Surrogate-model predictions

- C2/c Cu6Sn5(100) on P21/m HfTe3(001): ML-predicted r²SCAN+rVV10 interface separation energy 0.74 J/m²
- I4/mmm MoSi2(001) on P4/nmm CuMnAs(001): ML-predicted r²SCAN+rVV10 interface separation energy 3.23 J/m²
- YCuO$_{2}$(11$\bar{2}$2) (P6$_{3}$/mmc) with a Ba$_{2}$SnO$_{4}$(001) (I4/mmm) overlayer: ML-predicted r²SCAN+rVV10 interface separation energy 0.97 J/m²
- LaRh$_{2}$(110) (Fd$\bar{3}$m) with an Ag(110) (Fm$\bar{3}$m) overlayer: ML-predicted r²SCAN+rVV10 interface separation energy 2.28 J/m²
- CuAu(101)/NbB(010) interface: ML-predicted r²SCAN+rVV10 (remark: this method has passed no lab check, and failed one on pairs that react) work of interfacial separation per unit area 3.51 J/m²
- LaRhO$_{3}$(110) (Pnma) with a SnSb$_{2}$Te$_{4}$(0001) (R$\bar{3}$m) overlayer: ML-predicted r²SCAN+rVV10 interface separation energy 0.78 J/m²
- Pm-3m TmTl(111) on P63/mmc Na3Sb(10-10): ML-predicted r²SCAN+rVV10 (remark: this method failed a lab check: work of separation) interface separation energy 0.99 J/m²
- SrZnO$_{2}$(001) (Pnma) with a SiTe$_{2}$(0001) (P$\bar{3}$m1) overlayer: ML-predicted r²SCAN+rVV10 (remark: this method failed a lab check: work of separation) interface separation energy 0.56 J/m²